# Predictions of a model fitted to DFT for real and hypothetical materials (not calculations)

Task: estimate the ML-HSE06 + spin-orbit coupling result for the Zn0.5625Cd0.4375S0.75Te0.25–Si0.15625Ge0.84375 heterointerface, (001) orientation, at the in-plane lattice constant of Si0.375Ge0.625 (remark: this method failed a lab check).
Answer: hole barrier from the first layer into the second -1.06 eV

Q: What does ML-HSE06 + spin-orbit coupling give for the Zn0.1875Mg0.8125S–Ge heterointerface, (001) orientation, at the in-plane lattice constant of GaAs (remark: this method failed a lab check)?
A: The hole barrier from the first layer into the second is -2.44 eV.